Estimates for ideal, clean interfaces

P4/nmm ZrS(001) on I41/a CaMoO4(001) by estimated r2SCAN+rVV10 (remark: this method failed a lab check: work of separation) → work of interfacial separation 1.36 J/m2
hexagonal Nb3S4 (10-10)/cubic LaCd (110) interface by estimated r2SCAN+rVV10 → work of interfacial separation 1.84 J/m2
hexagonal Hf (10-10)/orthorhombic Cu2MgSiS4 (010) interface by estimated r2SCAN+rVV10 (remark: this method failed a lab check: work of separation) → work of interfacial separation 2.03 J/m2
trigonal SnSe2 (0001)/cubic BAs (111)A interface by estimated r2SCAN+rVV10 → work of interfacial separation 1.08 J/m2
P6/mmm TaB2(10-12) on P4/nmm LaCuOS(001) by estimated r2SCAN+rVV10 (remark: this method failed a lab check: work of separation) → work of interfacial separation 2.78 J/m2
cubic Pt (110)/rhombohedral RbTmO2 (10-14) interface by estimated r2SCAN+rVV10 (remark: this method failed a lab check: work of separation) → work of interfacial separation 1.38 J/m2
Fm-3m ScB12(100) on I-42d ZnSnAs2(100) by estimated r2SCAN+rVV10 (remark: this method failed a lab check: work of separation) → work of interfacial separation 1.29 J/m2
hexagonal Zr2InN (0001)/tetragonal BaZrN2 (001) interface by estimated r2SCAN+rVV10 (remark: this method failed a lab check: work of separation) → work of interfacial separation 1 J/m2